Learned estimates of DFT results for known or invented materials (not simulated directly):

With ML-r2SCAN with HSE06 band edges, we obtain for Ti_{Nb} in double perovskite barium indium niobate (remark: further charges may be stable) a transition level above valence band (0/-1) of 0.91 eV.

Calculations on As_{P} in Hg2As3P [C2, no. 5] with ML-DD-RSH-CAM (remark: further charges may be stable) yield a transition level above valence band (0/-1) of 1.00 eV.

Calculations on Mo on Ta's site in LuTaO4 [I41/a] with ML-HSE06 hybrid DFT (remark: further charges may be stable) yield a transition level above valence band (0/-1) of 4.07 eV.

Calculations on V_{Pa} in PaPtNaS3 [Cmcm, no. 63] with ML-DD-RSH-CAM (remark: further charges may be stable) yield a transition level above valence band (0/-1) of 0.56 eV.

With ML-r2SCAN+rVV10 with HSE06 band edges, we obtain for B_{In} in In2Ag2TeSe3 [C2, no. 5] (remark: further charges may be stable) a transition level above valence band (0/-1) of 1.23 eV.

Calculations on Mg_{Ga} in gallium monophosphide (GaP) [F-43m, no. 216] with ML-HSE06 hybrid DFT (remark: further charges may be stable) yield a transition level above valence band (0/-1) of 0.05 eV.

Calculations on Mg on Ga's site in AgGaTe2 [I-42d] with ML-HSE06 hybrid DFT (remark: further charges may be stable) yield a transition level above valence band (0/-1) of 0.03 eV.

With ML-HSE06 hybrid DFT, we obtain for O_{i} in Sr7SnAl6O18 [R-3, no. 148] (remark: further charges may be stable) a transition level above valence band (0/-1) of 2.50 eV.

Calculations on Al_{Ge} in sodium orthogermanate (Na4GeO4) [P-1, no. 2] with ML-HSE06 hybrid DFT (remark: further charges may be stable) yield a transition level above valence band (0/-1) of 1.72 eV.

Calculations on interstitial N in TaNS [P213] with ML-HSE06 hybrid DFT (remark: further charges may be stable) yield a transition level above valence band (0/-1) of 1.37 eV.

With ML-r2SCAN+rVV10 with HSE06 band edges, we obtain for Sb_{i} in SnCaSb2 [I-42d, no. 122] (remark: further charges may be stable) a transition level above valence band (0/-1) of 0.38 eV.

Calculations on Br on Sb's site in GaSb [F-43m] with ML-HSE06 hybrid DFT (remark: further charges may be stable) yield a transition level above valence band (0/-1) of 0.98 eV.

With ML-DD-RSH-CAM, we obtain for Li on Zn's site in LaZnAsO [P4/nmm] (remark: further charges may be stable) a transition level above valence band (0/-1) of 0.00 eV.

Calculations on Ag on In's site in Ag2InGaO4 [P-3m1] with ML-HSE06 hybrid DFT (remark: further charges may be stable) yield a transition level above valence band (0/-1) of 1.19 eV.

With ML-HSE06 hybrid DFT, we obtain for C_{Sb} in NaSrSb [P63/mmc, no. 194] (remark: further charges may be stable) a transition level above valence band (0/-1) of 0.75 eV.

With ML-DD-RSH-CAM, we obtain for V_{Ag} in Ag2ErTbSe4 [Cmm2, no. 35] (remark: further charges may be stable; 4f levels left out) a transition level above valence band (0/-1) of 0.00 eV.

Calculations on Mg on Th's site in ThVN3 [C2/c] with ML-HSE06 hybrid DFT (remark: further charges may be stable) yield a transition level above valence band (0/-1) of 0.50 eV.

Calculations on Ca_{S} in calcium monosulfide (CaS) [P63mc, no. 186] with ML-HSE06 hybrid DFT (remark: further charges may be stable) yield a transition level above valence band (0/-1) of 3.96 eV.

With ML-HSE06 hybrid DFT, we obtain for V_{Ti} in RuTi3MgLi12S14 [P-4m2, no. 115] (remark: further charges may be stable) a transition level above valence band (0/-1) of 1.09 eV.

Calculations on Mg_{O} in PaNaOS2 [Cmcm, no. 63] with ML-r2SCAN with HSE06 band edges (remark: further charges may be stable) yield a transition level above valence band (0/-1) of 2.01 eV.

With ML-HSE06 hybrid DFT, we obtain for V_{S} in Sr4SeS3 [C2/m, no. 12] (remark: further charges may be stable) a transition level above valence band (0/-1) of 3.64 eV.

With ML-HSE06 hybrid DFT, we obtain for S_{F} in CaB5O7F3 [Cmc21, no. 36] (remark: further charges may be stable) a transition level above valence band (0/-1) of 3.80 eV.

With ML-DD-RSH-CAM, we obtain for H_{i} in zirconium(IV) molybdate (ZrMo2O8) [C2/m, no. 12] (remark: further charges may be stable) a transition level above valence band (0/-1) of 5.24 eV.

Calculations on Ga_{Ge} in germanous oxide (GeO) [Pca21, no. 29] with ML-r2SCAN+rVV10 with HSE06 band edges (remark: further charges may be stable) yield a transition level above valence band (0/-1) of 0.87 eV.

Calculations on V_{K} in KCsSb2O4 [C2, no. 5] with ML-r2SCAN with HSE06 band edges (remark: further charges may be stable) yield a transition level above valence band (0/-1) of 0.85 eV.

With ML-PBE0, we obtain for substitutional manganese on the yttrium site in cubic yttrium(III) oxide [Ia3̄] (remark: further charges may be stable) a transition level above valence band (0/-1) of 2.78 eV.

Calculations on C_{N} in BeLiN [P21/c, no. 14] with ML-r2SCAN with HSE06 band edges (remark: further charges may be stable) yield a transition level above valence band (0/-1) of 2.01 eV.

Calculations on O_{i} in Zn2MgO3 [P21/c, no. 14] with ML-r2SCAN with HSE06 band edges (remark: further charges may be stable) yield a transition level above valence band (0/-1) of 2.61 eV.

With ML-HSE06 hybrid DFT, we obtain for V_{N} in GaCa3N3 [P21/c, no. 14] (remark: further charges may be stable) a transition level above valence band (0/-1) of 2.95 eV.

With ML-DD-RSH-CAM, we obtain for Ta_{Na} in TaNa5Si2O9 [P4/nnc, no. 126] (remark: further charges may be stable) a transition level above valence band (0/-1) of 7.05 eV.

With ML-HSE06 hybrid DFT, we obtain for V_{Sr} in Sr2SiS4 [P21/c, no. 14] (remark: further charges may be stable) a transition level above valence band (0/-1) of 0.84 eV.

Calculations on S vacancy in GeS2 [I-42d] with ML-HSE06 hybrid DFT (remark: further charges may be stable) yield a transition level above valence band (0/-1) of 2.47 eV.